Estimates, from a fitted model

Columns: ML-estimated thermal conductivity κ [W/(m K)]; ML-estimated volume per atom [Å³]; ML-estimated modulus of rigidity [GPa]; ML-estimated hardness [GPa]; ML-estimated melting temperature [K]
PdTaGe: 7.2, 15.4, 57, 4.7, 1733
C$_{10}$F$_{6}$AlBr: 2.5, 15.2, 5.8, 2.6, 588
GaAs$_{0.4}$Sb$_{0.6}$ (F$\bar{4}$3m, #216): 12, 26, 39, 5.2, 1078
ScAgF$_{4}$: 1.5, 13.0, 26, 2.1, 1044
InBa$_{3}$Sb$_{3}$: 0.77, 38, 18, 2.1, 1351
Fe$_{2}$MnSe$_{3}$: 3.5, 21, 17, 1.7, 1294
NiMg$_{2}$GdGaAu: 22, 18.9, 37, 4.6, 1214
PdTi$_{2}$S$_{6}$: 10, 18.7, 27, 2.0, 1253
CuP2Pd: 15, 15.3, 46, 5.1, 1018
Y$_{2}$MnTe$_{4}$: 1.7, 33, 18, 1.9, 1580
CoYSb: 2.4, 20, 52, 5.9, 1668
Zr$_{1.12}$Rh$_{0.98}$Sb$_{0.63}$Ge$_{0.27}$: 6.0, 18.2, 73, 8, 1968
P63/mmc BaCuSb: 2.6, 29, 31, 2.6, 1339
Ba2Sb2S3O2: 1.1, 25, 19, 1.8, 1186
AgLi2Br3: 0.68, 23, 11, 0.25, 702
HfNiSe: 4.2, 16.3, 57, 4.7, 1753
V$_{4}$Al$_{5}$Dy$_{3}$O$_{22}$: 3.1, 12.2, 60, 8, 1678
BaP4O11: 1.9, 13.5, 25, 4.3, 1035
EuTa$_{2}$Se$_{6}$: 1.5, 25, 20, 2.0, 1485
Fe$_{3}$Na$_{2}$RbP$_{4}$BrO$_{14}$: 2.4, 13.5, 35, 5.2, 1215
Si0.99Ge0.01: 64, 20, 63, 10, 1599
Ni$_{6}$CdK$_{27}$P$_{14}$: 1.2, 31, 9, 1.6, 965
Ce$_{0.92}$Nd$_{0.08}$O$_{1.875}$: 8, 13.6, 80, 9, 2718
NiSn$_{3}$As$_{4}$ (I$\bar{4}$2m, #121): 16, 22, 34, 3.2, 810